Machine-learning estimates, not calculations

Within ML-predicted HSE06 hybrid DFT, La on Si's site next to vanadium (V, which isn't a vacancy) on Si's site in 4H-SiC (P63mc) is found to have an association energy for La_Si[1-] + vanadium_Si[0] -> (La_Si-vanadium_Si)[1-] (isolated defects minus complex) of 0.43 eV.
Within ML-HSE06 hybrid DFT, substitutional Ag on the Si site paired with the O vacancy in quartz (silicon(IV) oxide) (P3₂21, trigonal) is found to have an association energy for Ag_Si[3-] + V_O[0] -> (Ag_Si-V_O)[3-] (isolated defects minus complex) of 1.71 eV.
La on Ga's site next to Li on Ga's site in wurtzite GaN (P63mc) was studied in surrogate HSE06 hybrid DFT, where its association energy for neutral defects (isolated defects minus complex) equals 0.93 eV.
Within ML-HSE06 hybrid DFT, substitutional P on the Hf site paired with substitutional W on the Hf site in monoclinic hafnium(IV) oxide is found to have an association energy for P_Hf[3-] + W_Hf[1-] -> (P_Hf-W_Hf)[4-] (isolated defects minus complex) of -0.08 eV.
Within estimated HSE06 hybrid DFT, F on O's site next to interstitial Na in wurtzite ZnO (P63mc) is found to have an association energy for neutral defects (isolated defects minus complex) of -0.53 eV.
Within ML-estimated HSE06 hybrid DFT, La on Al's site next to Mg on Al's site in θ-Al2O3 (C2/m) is found to have an association energy for Fermi level at the conduction band minimum (isolated defects minus complex) of 0.09 eV.
Substitutional Sr on the Zn site paired with an interstitial F atom in indium gallium zinc oxide (P2/m, monoclinic) (ordered alloy structure) was studied in ML-HSE06 hybrid DFT, where its association energy for Sr_Zn[0] + Fᵢ[0] -> (Sr_Zn-Fᵢ)[0] (isolated defects minus complex) equals 0.67 eV.
Substitutional P on the O site paired with substitutional Re on the Mg site in magnesium monoxide was studied in ML-HSE06 hybrid DFT, where its association energy for P_O[1-] + Re_Mg[2+] -> (P_O-Re_Mg)[1+] (isolated defects minus complex) equals 2.25 eV.
Substitutional B on the Si site paired with substitutional S on the O site in hafnium(IV) silicate (I4₁/amd, tetragonal) was studied in estimated HSE06 hybrid DFT, where its association energy for B_Si[1+] + S_O[4+] -> (B_Si-S_O)[5+] (isolated defects minus complex) equals 3.49 eV.
Substitutional Y on the In site paired with an interstitial Li atom in bixbyite diindium trioxide (Ia-3, cubic) was studied in ML-predicted HSE06 hybrid DFT, where its association energy for Y_In[0] + Liᵢ[1+] -> (Y_In-Liᵢ)[1+] (isolated defects minus complex) equals 0.01 eV.
Within ML-HSE06 hybrid DFT, a Bi substitutional paired with an interstitial N atom in germanium is found to have an association energy for Fermi level in the middle of the gap (isolated defects minus complex) of 0.58 eV.
Ag on Si's site next to Se on Si's site in diamond cubic Si (Fd-3m) was studied in ML-predicted HSE06 hybrid DFT, where its association energy for Fermi level at the conduction band minimum (isolated defects minus complex) equals 2.04 eV.
Within ML-HSE06 hybrid DFT, C on O's site next to Na on Zr's site in monoclinic ZrO2 (P21/c) is found to have an association energy for C_O[0] + Na_Zr[3-] -> (C_O-Na_Zr)[3-] (isolated defects minus complex) of 0.45 eV.
Substitutional Cu on the W site paired with an interstitial Mn atom in 2H-tungsten(IV) sulfide (P6₃/mmc, hexagonal) was studied in estimated HSE06 hybrid DFT, where its association energy for Cu_W[1-] + Mnᵢ[2+] -> (Cu_W-Mnᵢ)[1+] (isolated defects minus complex) equals 1.8 eV.
Substitutional Zn on the Al site paired with substitutional Zn on the Al site in aluminium nitride was studied in surrogate HSE06 hybrid DFT, where its association energy for Zn_Al[0] + Zn_Al[1+] -> (Zn_Al-Zn_Al)[1+] (isolated defects minus complex) equals 0.19 eV.
Substitutional Sc on the Ge site paired with substitutional Si on the Ge site in hexagonal germanium(IV) oxide was studied in ML-HSE06 hybrid DFT, where its association energy for Sc_Ge[1+] + Si_Ge[0] -> (Sc_Ge-Si_Ge)[1+] (isolated defects minus complex) equals 0.39 eV.